These calculated values have been blurred a little, so none is exact

We ran approximate hybrid DFT (HSE06) on Cl migration by the vacancy mechanism in GeO2 (P3121) (α-quartz, on O's site, paired with a vacancy of O, charge +1) and found that its migration barrier along [0 0 1] is 3.76 eV. We ran approximate DFT (r2SCAN) on diffusion of interstitial Ru in SnO (P4/nmm) (tetragonal, charge state +1, unpaired electrons: 1) (remark: The search reached its limit of time before it had tried every likely hop, so a lower path is likelier than usual) and found that its migration barrier in the (0 0 1) plane is 1.18 eV. When V_Si-mediated Bi_Si diffusion in Si (charge state +1) is calculated with approximate DFT (r2SCAN) (remark: r2SCAN's barrier changed by -0.30 eV from the smaller supercell to the larger, so it may not be converged in the cell's size; In r2SCAN, at the lowest form, the triplet lies only +0.11 eV from the closed shell before it relaxes, and it has a path only in the smaller cell), the E_m (3D) is 1.89 eV. When diffusion of interstitial C in HfZrO4 (Pc) (ordered ferroelectric, charge state -2) is calculated with approximate DFT (r2SCAN), the migration barrier along [1 0 0] is 1.3 eV. When diffusion of interstitial Co in ZrSiO4 (I4_1/amd) (zircon-type, charge state +1, unpaired electrons: 2) is calculated with approximate DFT (r2SCAN) (remark: By the program's test, r2SCAN's top is a crossing of two electronic states, and not a smooth saddle), the migration barrier along [0 0 1] is 0.45 eV. When Al migration by the interstitial mechanism in BAs (F-43m) (zinc-blende, charge +3) is calculated with approximate hybrid DFT (HSE06), the E_m (3D) is 2.29 eV. When diffusion of interstitial Na in Al2O3 (C2/m) (θ-phase, charge state +1) is calculated with approximate DFT (r2SCAN), the migration barrier along [0 1 0] is 0.34 eV. We ran approximate DFT (r2SCAN) on diffusion of interstitial Mg in GaSb (charge state +2) and found that its E_m (3D) is 0.42 eV. We ran approximate DFT (r2SCAN) on diffusion of interstitial P in BN (F-43m) (zinc-blende, charge state +1) (remark: At the highest saddle the closed shell isn't the lowest electronic state) and found that its E_m (3D) is 4.54 eV. We ran approximate hybrid DFT (HSE06) on diffusion of interstitial Hf in YF3 (Pnma) (orthorhombic, charge state +2) (remark: At the highest saddle the closed shell isn't the lowest electronic state) and found that its migration barrier along [0 1 0] is 1.1 eV. We ran approximate DFT (r2SCAN) on diffusion of interstitial Na in InP (charge state +1) and found that its E_m (3D) is 0.69 eV. When diffusion of interstitial In in MgO (charge state +3) is calculated with approximate DFT (r2SCAN) (remark: In r2SCAN a form with the displaced host atom further from the guest, or the host further rearranged, lies up to 0.9 eV below the lowest compact form), the E_m (3D) is 1.85 eV. When Cr migration by the interstitial mechanism in WS2 (P63/mmc) (bulk 2H, charge +1, unpaired electrons: 5) is calculated with approximate DFT (r2SCAN), the migration barrier in the (0 0 1) plane is 0.71 eV. We ran approximate DFT (r2SCAN) on diffusion of interstitial C in LiTaO3 (R3c) (rhombohedral, charge state -2) (remark: The lowest form's or the saddle's largest moves, in the smaller cell and then in HSE06, add up to over 0.8 Å, so HSE06's value is less sure) and found that its E_m (3D) is 0.86 eV. When Cu migration by the interstitial mechanism in ZnSe (F-43m) (zinc-blende, charge +1) is calculated with approximate hybrid DFT (HSE06), the E_m (3D) is 0.4 eV. We ran approximate DFT (r2SCAN) on V_W-mediated Sn_W diffusion in W and found that its E_m (3D) is 1.86 eV. When Se migration by the vacancy mechanism in GaAs (F-43m) (zinc-blende, on As's site, paired with a vacancy of As, charge -2) is calculated with approximate DFT (r2SCAN), the E_m (3D) is 3.31 eV. We ran approximate DFT (r2SCAN) on diffusion of interstitial Ag in Ge (charge state +1) and found that its E_m (3D) is 0.27 eV. When diffusion of interstitial Sb in Y3Al5O12 (Ia-3d) (garnet, charge state -1) is calculated with approximate DFT (r2SCAN) (remark: In r2SCAN a form with the displaced host atom further from the guest, or the host further rearranged, lies up to 0.4 eV below the lowest compact form; The lowest form's or the saddle's largest moves, in the smaller cell and then in HSE06, add up to over 0.8 Å, so HSE06's value is less sure), the E_m (3D) is 0.37 eV. We ran approximate DFT (r2SCAN) on V_O-mediated N_O diffusion in La2O3 (P-3m1) (hexagonal, charge state -1) (remark: At the highest saddle the closed shell isn't the lowest electronic state) and found that its migration barrier in the (0 0 1) plane is 2.35 eV. When diffusion of interstitial Hf in AlN (charge state +4) is calculated with approximate DFT (r2SCAN) (remark: In r2SCAN a form with the displaced host atom further from the guest, or the host further rearranged, lies up to 0.6 eV below the lowest compact form), the migration barrier in the (0 0 1) plane is 1.91 eV. We ran approximate hybrid DFT (HSE06) on diffusion of interstitial B in HfSiO4 (I4_1/amd) (zircon-type, charge state -1) and found that its migration barrier along [0 1 0] is 1.38 eV. We ran approximate hybrid DFT (HSE06) on V_O-mediated S_O diffusion in BeO (P6_3mc) (wurtzite, charge state 0) (remark: At the highest saddle the closed shell isn't the lowest electronic state) and found that its migration barrier in the (0 0 1) plane is 4.91 eV. When V_Ni-mediated Ga_Ni diffusion in NiSi2 (Fm-3m) (fluorite-type) is calculated with approximate DFT (r2SCAN) (remark: In r2SCAN the search met a form with two or more host atoms on other elements' sites, 3.3 eV under the path's top; The r2SCAN search in 96 sites also met a path whose top is at only about 3.0 eV), the E_m (3D) is 4.08 eV.